BaAgP [P2₁3]; ML-r2SCAN+rVV10; estimated bandgap 1.02 eV